Estimated by a model fitted to DFT

When Al on Ga's site next to Zn on O's site in InGaZnO4 (P2/m) (an ordered alloy) is calculated with ML-estimated DFT-HSE06 (remark: shallow levels aren't counted), the transition level below conduction band (0/-1) is 0.29 eV.
When calcium on the hafnium site adjacent to beryllium on the hafnium site in monoclinic hafnia is calculated with ML-predicted DFT-HSE06 (remark: shallow levels aren't counted), the transition level below conduction band (-2/-4) is 3.4 eV.
When Mg on Zr's site next to interstitial Fe in monoclinic ZrO2 (P21/c) is calculated with ML-estimated DFT-HSE06 (remark: shallow levels aren't counted), the transition level below conduction band (+3/+1) is 4.6 eV.
We ran estimated DFT-HSE06 on chromium in an interstitial position adjacent to phosphorus on the carbon site in 4H-silicon carbide (P6<sub>3</sub>mc) (remark: shallow levels aren't counted) and found that its transition level below conduction band (+1/0) is 0.62 eV.